Estimated by a model fitted to DFT

According to surrogate r2SCAN+rVV10, F-43m AlSb(110) on Pa-3 RuTe2(100) has a work of separation of 1.1 J/m².